Estimates, from a fitted model

Columns: ML-estimated highest zone-center phonon frequency [cm-1]; ML-estimated volume per atom [Å³]; ML-estimated thermal conductivity λ [W/m·K]; ML-estimated Debye θ [kelvin]
B<sub>4</sub>N: 1304 7.24 100 1400
NiTiN2: 668 9.29 15 650
cubic CdCo<sub>2</sub>O<sub>4</sub> (#227): 664 10.41 7.8 440
Li<sub>2</sub>Zn(WO<sub>4</sub>)<sub>2</sub>: 906 11.01 2.0 360
CrAg<sub>3</sub>Cl<sub>6</sub>: 334 22.6 0.36 160
CdH: 900 13.71 13 210
Gd2Fe3Ni3O9: 624 11.12 3.3 400
Ho0.54Dy0.46FeO3: 663 11.39 3.8 470
AgGa5S8: 404 21.5 1.9 290
CrSrH2O5: 2163 11.95 1.8 340
TeH8C4I1.98F0.02: 3057 14.93 1.8 160
Si<sub>3</sub>As<sub>4</sub>: 455 22.0 9 320
AsCrS<sub>3</sub>: 411 19.35 2.1 290
CdMoO10TiV2: 988 13.39 1.7 390
Mn<sub>6</sub>Cl<sub>4</sub>O<sub>2</sub>: 470 18.06 2.5 280
K<sub>2</sub>N<sub>3</sub>Cl<sub>14</sub>F<sub>11</sub>: 1206 20.7 0.8 170